Surrogate-model predictions for possibly hypothetical materials (not simulated directly).

Compound & Space group & Functional & Remark & Predicted band gap [eV] \\
\hline
monoclinic ZnNaRbBr$_4$ & P2$_1$/m & ML-HSE06 hybrid DFT & - & 4.85 \\
rhombohedral Zr$_2$CaO$_2$N$_2$ & R$\bar{3}$m & ML-HSE06 hybrid DFT & - & 2.92 \\
monoclinic Bi$_3$LaO$_6$ & C2 & ML-HSE06 hybrid DFT & - & 3.07 \\
tetragonal Be$_3$MgO$_4$ & P4$_2$/mnm & ML-HSE06 hybrid DFT & - & 7.17 \\
Cs2ThMg2Cu6Ge2Te12 & Pmn21 & ML-HSE06 hybrid DFT & - & 1.00 \\
monoclinic DySCl & P2$_1$/c & ML-HSE06 hybrid DFT & 4f levels left out & 3.83 \\
tetragonal CsCoN$_4$H$_8$ & P4/n & ML-HSE06 hybrid DFT & - & 4.03 \\
monoclinic MgTm$_2$Ca$_4$GeTe$_9$ & P2$_1$ & ML-GW (G₀W₀@r²SCAN) & 4f levels left out & 2.28 \\
orthorhombic Co$_3$Fe$_3$Sr$_6$N$_{10}$ & Imm2 & ML-HSE06 hybrid DFT & - & 1.02 \\
tetragonal TiHf$_7$O$_{16}$ & P4$_2$/mnm & ML-HSE06 hybrid DFT & - & 4.41 \\
La4Sn2PtO10 & Cmce & ML-HSE06 hybrid DFT & - & 2.52 \\
hexagonal Y$_2$OSeF$_2$ & P6$_3$/m & ML-HSE06 hybrid DFT & - & 3.94 \\
Rb2KMg2F7 & I4/mmm & ML-HSE06 hybrid DFT & - & 8.87 \\
cubic WCaRa$_2$O$_6$ & Fm$\bar{3}$m & ML-PBE0 & - & 5.10 \\
tetragonal SrLa$_2$B$_2$TiO$_9$ & I4/mmm & ML-HSE06 hybrid DFT & - & 3.88 \\
monoclinic Cu$_4$SrBaTe$_4$ & P2$_1$/m & ML-HSE06 hybrid DFT & - & 1.25 \\